Approximate values from a learned model for materials that may not exist (not calculations).

With ML-HSE06 with spin-orbit coupling where it matters, over all directions, we obtain for KLiCa₄Sb₂O₂ (I4/mmm, No. 139) (carriers: both) a mean electron mass of 0.272 m_e. With ML-r2SCAN+rVV10, we obtain for Ge2SiI6 (R-3) a mean electron mass of 0.46 m_e. Calculations on Ca4SbPO (I4mm) with ML-r²SCAN yield a mean electron mass of 0.33 m_e. Calculations on K6Li2CdH8C4F2 (P-1) with ML-r2SCAN+rVV10 yield a mean electron mass of 0.92 m_e.